Properties predicted by machine learning for materials that may not exist

| Formula | Space group | System | Theory | Remark | Result |
|---|---|---|---|---|---|
| amorphous P19Ge19Se45Te17 | - | - | ML-r2SCAN+rVV10 | a learned potential made the glass | formation energy E_f -0.05 eV per atom |
| amorphous SiAlON (31.4 at.% Si, 9.4 at.% Al, 24.3 at.% O and 35 at.% N) | - | - | ML-DFT-r2SCAN | a learned potential made the glass | static dielectric constant 7.6 |
| AuPd2S3 | P-3m1 | at 300 K | ML-DFT-r2SCAN | - | phonon thermal conductivity of the isotopically pure crystal 3.17 W/(m·K) |
| K2CaSnSe4 | I-42m, #121 | - | ML-DFT-r2SCAN | - | m_h* 1.46 m_0 |
| amorphous Ge36Si7Te41S16 | - | - | ML-r2SCAN+rVV10 | a learned potential made the glass | Young's modulus E 24.4 GPa |
| La2Ti6SiS10 | P4/mbm | - | ML-r2SCAN, quasi-harmonic to first order | - | mean linear thermal expansion coefficient at 300 K from r2SCAN 11.4 ppm/°C |
| Ni4Rh | Immm, #71 | - | ML-DFT-HSE06 | - | estimated E_gap 0.00 eV |
| junction between ZnxCd1−xSe (x = 0.3125) and In0.5625Ga0.4375As0.75Sb0.25, pseudomorphic on InP(001) | - | - | ML-HSE06+SOC | this method failed a lab check | E_v(Zn0.3125Cd0.6875Se) - E_v(In0.5625Ga0.4375As0.75Sb0.25) -1.13 eV |
| WIr on GaAs(001) | - | - | ML-DFT-r2SCAN | - | interface energy E_int 1.40 J/m² |
| Ta2O5–TiO2–GeO2 glass (26.6 mol% Ta2O5, 40.5 mol% TiO2, 32.9 mol% GeO2) | - | - | ML-r2SCAN+rVV10 | a learned potential made the glass | formation energy E_f -2.77 eV per atom |
| P21/c LaTaO4(001) on Pnma SrCaGe(001) | - | - | ML-r2SCAN+rVV10 with HSE06 band edges | - | E_v(LaTaO4) - E_v(SrCaGe) -4.29 eV |
| Cd(NH3)2I2 | Cmce | - | ML-r2SCAN+D4 | - | estimated E_gap 3.16 eV |
| SrCdGa4O8 | P-31m | (10-10) surface | ML-DFT-r2SCAN | - | ionization potential (IP) 6.01 eV |
| single-layer PdSe2/Os (10-10) | - | - | ML-r2SCAN+rVV10 with HSE06 band edges | this method failed a lab check | electron Schottky barrier 1.18 eV |
| single-layer α-In2Se3 (octahedral In down)/PtTe | - | - | ML-r2SCAN+rVV10 | - | unrelaxed W_sep 0.36 J/m² |
| Dy2OTeF2 | P43, #78 | - | ML-DFT-HSE06 | 4f levels left out | estimated E_gap 2.57 eV |
| ErAs on top of GaN (10-10) | - | - | ML-r2SCAN with HSE06 band edges | this method failed a lab check; 4f levels left out | electron Schottky barrier 1.00 eV |
| C15H12N4O(010) surface | P-1, #2 | from the bulk band edges | ML-r2SCAN+rVV10 | - | ionization potential (IP) 5.22 eV |
| amorphous Si83Y13Ta4 oxynitride with 20% N | - | - | an ML model of a learned potential | - | density 3.03 g/cm^3 |
| MgPd (110) [Pm-3m]/MgSiN2 (010) [Pna21] interface | - | - | ML-r2SCAN+rVV10 | this method failed a lab check | interface separation energy 1.66 J/m² |
| SrHf(BO3)2 | R-3, #148 | - | ML-PBE0 | - | ε_∞ 2.95 |
| HgZn4BeTe6 | Cm, #8 | - | ML-r2SCANh | - | ε_∞ 7.71 |
| Sc4ZnPd4Au3 | P4/nmm, #129 | - | ML-DFT-r2SCAN | - | heat of formation -0.85 eV per atom |
| Cd2ZnTe2Se | Cmc21 | Nd on Cd's site, in the growth that favours it most | ML-r2SCAN+rVV10 with HSE06 band edges | further charges may be stable | formation energy for E_F in the middle of the band gap 1.15 eV |